Neural-network predictions for real and hypothetical materials:

We ran ML-r²SCAN on non-crystalline Cu₀.₄₇B₀.₃₂Zn₀.₂₁ (remark: a learned potential made the glass) and found that its formation energy E_f is 0.12 eV per atom.

When hafnium lanthanum silicon oxynitride glass (La/(Hf+La+Si) = 0.39, Si/(Hf+La+Si) = 0.09, N/(N+O) = 0.34) is calculated with ML-r2SCAN+rVV10 (remark: a learned potential made the glass), the formation energy E_f is -2.96 eV per atom.

When Se₀.₈₁Al₀.₁₁Te₀.₀₈ glass is calculated with ML-r2SCAN+rVV10 (remark: a learned potential made the glass), the formation energy E_f is -0.12 eV per atom.

When Sn₀.₃₂In₀.₂₅Ga₀.₂₂Zr₀.₂₁O₁.₇₇ glass is calculated with ML-r2SCAN+rVV10 (remark: a learned potential made the glass), the formation energy E_f is -2.23 eV per atom.

We ran ML-r2SCAN+rVV10 on Zr₀.₆₃Si₀.₁₄Sn₀.₁₅Ga₀.₀₈O₁.₉₆ glass (remark: a learned potential made the glass) and found that its formation energy E_f is -3.15 eV per atom.

When amorphous Hf67Ti20B13 oxide is calculated with ML-r2SCAN+rVV10 (remark: a learned potential made the glass), the formation energy E_f is -3.51 eV per atom.

We ran ML-r2SCAN+rVV10 on amorphous La29Pb27Ta23Ti21 oxide (remark: a learned potential made the glass) and found that its formation energy E_f is -3.03 eV per atom.

We ran ML-r2SCAN+rVV10 on Sb₀.₅₁C₀.₄₅O₀.₀₄ glass (mass density 2.719 g cm⁻³) (remark: a learned potential made the glass) and found that its formation energy E_f is 0.27 eV per atom.

When Zn₀.₆₂Si₀.₂₃Al₀.₁₅O₁.₃ glass is calculated with ML-r2SCAN+rVV10 (remark: a learned potential made the glass), the formation energy E_f is -2.25 eV per atom.

We ran ML-r2SCAN+rVV10 on amorphous Co70Ta18B12 oxide (remark: a learned potential made the glass) and found that its formation energy E_f is -2.13 eV per atom.

We ran ML-r2SCAN+rVV10 on Se₀.₆Si₀.₃₃In₀.₀₇ glass (remark: a learned potential made the glass) and found that its formation energy E_f is -0.37 eV per atom.

When amorphous Hf71Zr29 oxynitride with 14% N is calculated with ML-r2SCAN+rVV10 (remark: a learned potential made the glass), the formation energy E_f is -3.40 eV per atom.

When Al₀.₅₆Si₀.₄Ti₀.₀₄O₁.₇₂ glass is calculated with ML-r2SCAN+rVV10 (remark: a learned potential made the glass), the formation energy E_f is -3.08 eV per atom.

When B₀.₆Hf₀.₄O₁.₇ glass is calculated with ML-r2SCAN+rVV10 (remark: a learned potential made the glass), the formation energy E_f is -3.06 eV per atom.

We ran ML-r2SCAN+rVV10 on In₀.₇₅Ta₀.₂₅O₁.₇₅ glass (remark: a learned potential made the glass) and found that its formation energy E_f is -2.19 eV per atom.

When amorphous Ge53P15Te25S7 is calculated with ML-r2SCAN+rVV10 (remark: a learned potential made the glass), the formation energy E_f is 0.09 eV per atom.